A fitted model's guesses for real and hypothetical materials:

Calculations on Sc (0001) bonded to tungsten carbide-structured MoC (10−10) with ML-r2SCAN+rVV10 (remark: this method failed a lab check) yield an interfacial cleavage energy of 5.03 J m⁻².

Calculations on V(110) on TiO2-ended SrTiO3(001) (cubic perovskite structure) with ML-r2SCAN+rVV10 (remark: this method failed a lab check) yield an interfacial cleavage energy of 2.98 J m⁻².

With ML-r2SCAN+rVV10, we obtain for Zn(0001) on TiO2(001) (anatase structure) (remark: this method failed a lab check) an interfacial cleavage energy of 0.62 J m⁻².

Calculations on V (110) bonded to M′-fergusonite-structured YTaO4 (010) with ML-r2SCAN+rVV10 (remark: this method failed a lab check) yield an interfacial cleavage energy of 2.07 J m⁻².

Calculations on Mg (0001) bonded to ilmenite-structured MgTiO3 (10−14) with ML-r2SCAN+rVV10 (remark: this method failed a lab check) yield an interfacial cleavage energy of 0.94 J m⁻².

With ML-r2SCAN+rVV10, we obtain for Ag(111) on V-ended V3Si(111) (A15 structure) (remark: this method failed a lab check) an interfacial cleavage energy of 2.55 J m⁻².

With ML-r2SCAN+rVV10, we obtain for CuPd (110) bonded to ruthenium diboride-structured OsB2 (210) (remark: this method failed a lab check) an interfacial cleavage energy of 3.37 J m⁻².

Calculations on Ce (001) bonded to MnP-structured PtSi (011) with ML-r2SCAN+rVV10 (remark: this method failed a lab check) yield an interfacial cleavage energy of 3.20 J m⁻².